Output of a DFT surrogate for materials that may not exist.

We ran ML-r²SCAN with HSE06 band edges on a Ca contact to 3C-SiC(110) (remark: this method failed a lab check) and found that its electron injection barrier is 0.8 eV.
When CoPdGa intermetallic in P4/nmm, tetragonal is calculated with ML-r²SCAN (remark: without LO-TO splitting), the top zone-centre optical mode is 270 cm⁻¹.
We ran ML-r²SCAN+U on a learned potential's paths on F migration by the vacancy mechanism in CuHg2F6 in P42/mnm (charge: -1, path: the easiest) and found that its migration energy barrier is 0.2 eV.
We ran ML-r²SCAN on Mg22TiN16 in R-3 and found that its average linear thermal expansion coefficient at 300 K is 9 ×10⁻⁶ K⁻¹.
When LaSc0.75Y0.25O3/CaHf0.25Ti0.75O3 on BaSnO3(001) is calculated with an ML model of a dielectric-dependent hybrid+SOC (remark: this method failed a lab check), the conduction band lineup (CaHf0.25Ti0.75O3 measured from LaSc0.75Y0.25O3) is -2.5 eV.
We ran ML-r²SCAN+rVV10 with HSE06 band edges on a tetragonal Mn2Au(110) contact to cubic SiGe(110) (remark: this method failed a lab check) and found that its electron injection barrier is 0.7 eV.
We ran ML-r²SCAN on MgPt2Sn2 intermetallic in C2/m, monoclinic and found that its enthalpy of formation is -0.6 eV atom⁻¹.
We ran ML-r²SCAN on the (102) surface of RhIrB in P4/nmm and found that its E_vac − E_F is 5.1 eV.
When Nb3SeI3F4 in P3m1, trigonal is calculated with ML-r²SCAN+rVV10, the CBM effective mass is 4 m0.
When the (100) surface of zirconium magnesium arsenide Zr2MgAs2 in P4/mbm, tetragonal is calculated with ML-r²SCAN, the E_vac − E_F is 3.8 eV.
When amorphous Zr52N31W17 is calculated with ML-r²SCAN (remark: a learned potential made the glass), the ΔE_form is -0.8 eV atom⁻¹.
When C on N's site in BaSi6ON8 in Imm2 is calculated with ML-r²SCAN with HSE06 band edges (remark: further charges may be stable), the trap level E_t − E_v (0/−) is 1.8 eV.
When an Er2Pt contact to Ga2AsSb(110) is calculated with ML-r²SCAN, the interfacial energy per unit area (γ_int) is -0.7 J/m^2.
We ran ML-r²SCAN+rVV10 with HSE06 band edges on a monoclinic CuAl(001) contact to trigonal Pr2O2S(0001), fit 2 (remark: this method failed a lab check; 4f levels left out) and found that its electron injection barrier is 1.0 eV.
When monolayer GaS in contact with Cu(111) is calculated with ML-r²SCAN+rVV10 with HSE06 band edges (remark: this method failed a lab check), the electron injection barrier is 0.6 eV.
We ran ML-r²SCAN+rVV10 on AuRh4Cu2CaBa4 in P2_1, monoclinic and found that its K_0 is 53 GPa.